Approximate values from a learned model for materials that may not exist (not calculations).

monoclinic zirconium trisulfide in No. 11, N(S) center; ML-hybrid DFT (HSE06) (remark: further charges may be stable); (0/+) defect level above the top of the valence band 0.5 eV